C_{O} in strontium cadmium oxide SrCdO2 [Cm] was studied in ML-r2SCAN with HSE06 band edges (remark: further charges may be stable), where its (+/0) defect level above the top of the valence band equals 1.9 eV.

V_{In} in InSr2SbO6 [I4/m] was studied in ML-r2SCAN with HSE06 band edges (remark: further charges may be stable), where its (+/0) defect level above the top of the valence band equals 1.3 eV.

Ag_{Cu} in Ga2Cu2Te3S [C2] was studied in ML-r2SCAN+rVV10 with HSE06 band edges (remark: further charges may be stable), where its (+/0) defect level above the top of the valence band equals 0.0 eV.

La_{i} in lanthanum hafnium oxide La2HfO5 [P2_1/c] was studied in ML-HSE06 (remark: further charges may be stable), where its (+/0) defect level above the top of the valence band equals 5.0 eV.